Estimated by a model fitted to DFT

With surrogate r²SCAN+rVV10, we obtain for a SrS (100)/LiAlSi (110) stack a separation work of 0.47 J/m^2.